| crystal | space group | system | functional | remark | result |
|---|---|---|---|---|---|
| W | - | dilute-limit Ir incorporation | ML-r²SCAN | - | heat of solution with respect to the pure elemental solute 0.73 eV |
| La7ScAl8O24 | Pm-3m | - | ML-HSE06 | - | estimated E_gap 4.99 eV |
| CoGaO2 | No. 194 | - | ML-HSE06 | - | electronic dielectric constant 5.20 |
| BeO(0001)A covered by GaAs(111)B | - | - | ML-r²SCAN+rVV10 | this method failed a lab check | interfacial work of separation 1.40 J m-2 |